# A fitted model's guesses for materials that may not exist (not calculations)

[ML-rev-vdW-DF2] Y₂PBr₂ [I4/mmm]: estimated bandgap = 0.0 eV
[ML-DFT-r2SCAN] strontium gallium sulfide (Sr₈Ga₁₆S₃₁) [P1], temperature: 300: isotopically pure average lattice thermal conductivity at 300 K (r2SCAN, BTE) = 0.8 W/m-K
[ML-RPBE] intermetallic Tm₅ZnBi₃(101̄0) slab [P6₃/mcm]: adsorption energy of OOH calculated with the RPBE functional = 1.6 eV
[ML-DFT-r2SCAN] hafnium zirconium oxide (Hf₇ZrO₁₆) [P1̄]: electron effective mass m* = 1.9 m_e
[ML-HSE06+SOC] junction between ZnₓCd₁₋ₓSe (x = 0.1875) and InP (substrate: InP₀.₉₃₇₅Sb₀.₀₆₂₅(001)) (remark: this method failed a lab check): valence band offset ΔEv (positive if lower in InP) = -0.3 eV
[ML-DFT-r2SCAN] Hf on top of SiO₂ (remark: a learned potential made the glass): work of adhesion Wad for rigid separation = 3.2 J/m²
[ML-r2SCAN with HSE06 band edges] V3Ir on Si(111), with segregated Li (remark: this method failed a lab check): Schottky barrier to the conduction band = 0.5 eV
[ML-DFT-r2SCAN] scandium nickel gallium germanide (Sc₂NiGaGe₅) [Amm2]: estimated bandgap = 0.0 eV
[ML-r2SCAN with HSE06 band edges] Re3B on ZnO(0001) (remark: this method failed a lab check): Schottky barrier to the conduction band = -0.3 eV
[ML-DFT-HSE06] K2ZnF4 [Pbam]: estimated bandgap = 6.9 eV
[ML-r2SCAN+rVV10] copper tin tantalum telluride (Cu₂SnTaTe₅) [P2]: bulk modulus = 29 GPa
[ML-r2SCAN with HSE06's shift] Se₄₉W₄₀As₁₁ glass (remark: a learned potential made the glass; this method failed a lab check): estimated Tauc gap = 2.0 eV